Y2MgSiO6 in No. 148, Mg hopping between interstitial positions, ion charge: 2, path: the easiest by ML-HSE06 on a learned potential's paths → migration barrier 0.6 eV
ScPaS4 in No. 12, S vacancy (Va_S) diffusion, ion charge: -2, path: the easiest by ML-r2SCAN+rVV10 on a learned potential's paths → migration barrier 1.3 eV
B(10-11) covered by NiSi2(110) by ML-r2SCAN+rVV10 with HSE06 band edges (remark: this method failed a lab check) → Schottky barrier height for electrons 1.5 eV
Co2C9S8N3 in No. 143 by ML-r2SCAN and HSE06 → optical dielectric constant 3.5
Mg7Cd3Te2S8 in No. 156, (11-20) face by ML-DFT (r2SCAN) → VBM depth below vacuum 5.2 eV
AlBi6SbO12 in No. 160, N atom occupying an O lattice site by ML-hybrid DFT (HSE06) (remark: further charges may be stable) → charge-state transition level (+/0) referenced to the VBM 0.5 eV
Y2Ga4Se9 in P21/m by ML-HSE06+D3 → estimated VBM–CBM gap 2.1 eV
MgGa2SiSb4 in No. 82, temperature: 300 by ML-r2SCAN+rVV10 → isotopically pure average lattice thermal conductivity at room temperature (r2SCAN, BTE) 16 W m⁻¹ K⁻¹
VSn2 on InAs(110) by ML-r2SCAN with HSE06 band edges (remark: this method failed a lab check) → Schottky barrier height for electrons -0.3 eV
W(110) on PtCoO2(01−12) (delafossite structure) by ML-r2SCAN+rVV10 (remark: this method failed a lab check) → ideal work of separation 3.7 J m-2
interface of Bi0.5La0.5ScO3 with Pb0.5Sr0.5TiO3, coherently strained to (001)-oriented KTaO3 by an ML model of a dielectric-dependent hybrid + spin-orbit coupling (remark: this method failed a lab check) → conduction band offset Ec(Sr0.5Pb0.5TiO3) − Ec(La0.5Bi0.5ScO3) -1.2 eV
interface of Al0.9375In0.0625P with In0.125Al0.0625Ga0.8125As, coherently strained to (001)-oriented GaAs by ML-HSE06 + spin-orbit coupling (remark: this method failed a lab check) → conduction band offset Ec(In0.125Al0.0625Ga0.8125As) − Ec(In0.0625Al0.9375P) 0.2 eV
Ag2O(110)/rhombohedral InSe(0001) heterostructure by ML-r2SCAN+rVV10 with HSE06 band edges → valence band offset Ev(Ag2O) − Ev(InSe) 0.7 eV
Sc2Ni9Cu in P4/mmm by ML-DFT (r2SCAN) → bulk modulus K 173 GPa
Sr2TiO2(O2) in No. 15 by ML-DFT (r2SCAN) → bulk modulus K 102 GPa
La5Pd3 in C2/m, (132) surface by ML-DFT (r2SCAN) → surface energy per unit area 0.8 J m-2
CaY2In in No. 123 by ML-DFT (r2SCAN) → plasma frequency ωp 2.4 eV
Sr2CuO2Br in No. 166, N atom occupying an O lattice site by ML-DD-RSH-CAM (remark: further charges may be stable) → charge-state transition level (0/−) referenced to the VBM 3.4 eV
K0.5Ag0.5TaO3/Ba0.5Sr0.5Sn0.75Ge0.25O3 on BaTiO3(001) by an ML model of a dielectric-dependent hybrid + spin-orbit coupling (remark: this method failed a lab check) → valence band offset Ev(K0.5Ag0.5TaO3) − Ev(Ba0.5Sr0.5Sn0.75Ge0.25O3) 0.5 eV
amorphous Ba74Ca17Zn9 oxynitride with 17% N by ML-r2SCAN+rVV10 (remark: a learned potential made the glass) → mass per unit volume 5.2 g/cm3
NaBiTeS in No. 160 by ML-r2SCAN and r2SCAN+rVV10 → optical dielectric constant 10
Ca10Bi3Sb3 in No. 189 by ML-hybrid DFT (HSE06) → estimated VBM–CBM gap 0.0 eV
MgGeO3 in No. 15, neutral vacant O site, O-rich by ML-DFT (r2SCAN) → formation enthalpy 3.8 eV
HgIn4P4S in R3m, C on P's site by ML-hybrid DFT (HSE06) (remark: further charges may be stable) → charge-state transition level (+/0) referenced to the VBM 0.0 eV